Task: estimate the ML-r2SCAN+rVV10 result for RbBr (110) deposited on NaTmS2 (10-14) (remark: this method failed a lab check).
Answer: interfacial work of separation 0.32 J/m^2

Q: What does ML-r2SCAN+rVV10 give for amorphous Hf51Al41Si8 oxynitride with 50% N (remark: a learned potential made the glass)?
A: The elastic modulus is 170 GPa.

Task: estimate the ML-r2SCAN result for the MnNiPtZn (101) surface [I-4m2].
Answer: surface formation energy 1.97 J/m^2

Task: estimate the ML-r2SCAN+rVV10 result for YAgCl4 [C2/m].
Answer: electron effective mass 1.04 m_e

Task: estimate the ML-r2SCAN+rVV10 result for C11H21O2V [R3].
Answer: electron effective mass 26.7 m_e

Task: estimate the ML-r2SCAN result for the Co2B7 (100) surface [Pbam].
Answer: surface formation energy 2.28 J/m^2

Task: estimate the ML-r2SCAN+rVV10 with HSE06 band edges result for PrNbO4 (010) grown on trigonal Pr2O3 (0001) (remark: 4f levels left out).
Answer: valence band offset of PrNbO4 with respect to Pr2O3 -0.93 eV

Q: What does ML-r2SCAN give for the (110) surface of Ba2LuAuO4 [P4/mmm] (from the bulk band edges)?
A: The ionization potential is 4.85 eV.

Task: estimate the ML-r2SCAN result for gallium dissolved at low concentration in Rh.
Answer: E_sol relative to the pure solute element -1.23 eV

Q: What does ML-r2SCAN+rVV10 with HSE06 band edges give for CaTiO3 (001) grown on InSe (0001) (P-6m2)?
A: The valence band offset of CaTiO3 with respect to InSe is -1.56 eV.

Task: estimate the ML-r2SCAN+rVV10 with HSE06 band edges result for a Li substitutional on Ca (Li_Ca) in Ca6Bi2AsP [P21/c] (remark: further charges may be stable).
Answer: charge-state transition level (0/−) referenced to the VBM 0.18 eV

Q: What does ML-r2SCAN+rVV10 with HSE06 band edges give for Li2CN2 (213) grown on WS2 (0001)?
A: The valence band offset of Li2CN2 with respect to WS2 is -0.07 eV.

Q: What does ML-HSE06 give for Co16H13ClO2S [P-1]?
A: The estimated band gap is 0.90 eV.

Task: estimate the ML model of a dielectric-dependent hybrid+SOC result for β-In0.25Ga1.75O3/β-Al1.25Ga0.75O3 on β-Al0.5In0.25Ga1.25O3(001) (remark: this method failed a lab check).
Answer: valence band offset of β-In0.25Ga1.75O3 with respect to β-Al1.25Ga0.75O3 0.18 eV

Q: What does ML-r2SCAN give for Rb2Mg2AsP [R-3] (remark: without LO-TO splitting)?
A: The top zone-centre optical mode is 317 1/cm.

Q: What does ML-r2SCAN give for Rb3Ni4F12 [Im-3m]?
A: The formation enthalpy is -2.49 eV/atom.

Q: What does ML-r2SCAN give for Ti3VGa4 [Cmmm]?
A: The formation enthalpy is -0.46 eV/atom.

Q: What does ML-r2SCAN give for Ba2Sn6GeTe [C2/m]?
A: The plasma frequency is 3.23 eV.

Task: estimate the ML-r2SCAN+rVV10 result for Sn3SeO2 [P21/m] (temp. 300 K).
Answer: kL (no isotope scattering) 1.80 W/mK

Task: estimate the ML-r2SCAN+U result for SrLa2CoO6 [P21].
Answer: mh 6.7 m_e

Task: estimate the ML-r2SCAN+rVV10 result for Ba3As2P [P-62m].
Answer: r2SCAN-BTE orientationally averaged lattice thermal conductivity at 300 K in the isotopically pure limit 2.51 W/mK

Q: What does ML-r2SCAN+rVV10 with HSE06 band edges give for a film of TaC (100) on Sr3As4 (010) (remark: this method failed a lab check)?
A: The electron Schottky barrier is 0.43 eV.

Task: estimate the ML-r2SCAN result for Ca4AsP3Se2N4O6 [Pnma].
Answer: formation enthalpy -1.98 eV/atom

Q: What does ML-r2SCAN+rVV10 and PBEsol+U give for Cs2Gd2TeS3 [P3m1]?
A: The static εr is 12.8.

Q: What does ML-HSE06 give for Ba2In3Sn2RhO12 [P-1]?
A: The estimated band gap is 2.57 eV.

Q: What does ML-r2SCAN give for CaPd2 [Fd-3m]?
A: The ρ(300 K) is 19.4 μΩ·cm.

Q: What does ML-r2SCAN give for a dilute Cu solute in Hf [P63/mmc]?
A: The E_sol relative to the pure solute element is 0.66 eV.

Q: What does ML-r2SCAN+rVV10 give for Cs2AgScCl6 [Fm-3m] (remark: without LO-TO splitting)?
A: The top zone-centre optical mode is 326 1/cm.

Q: What does ML-r2SCAN give for Pt3Sn3Ge4 [Im-3m]?
A: The elastic shear modulus is 36.1 GPa.

Q: What does an ML model of a dielectric-dependent hybrid+SOC give for the PbTiO3–Ba0.5Pb0.5SnO3 heterointerface on a (001) BaSnO3 substrate (remark: this method failed a lab check)?
A: The conduction band offset of Ba0.5Pb0.5SnO3 with respect to PbTiO3 is -0.38 eV.

Task: estimate the ML-r2SCAN+rVV10 result for Cs2CdGeTe4 [I-42m].
Answer: estimated band gap 0.99 eV

Task: estimate the ML-r2SCAN result for the GaN (0001)/CoGa interface.
Answer: energy per unit interface area 1.36 J/m^2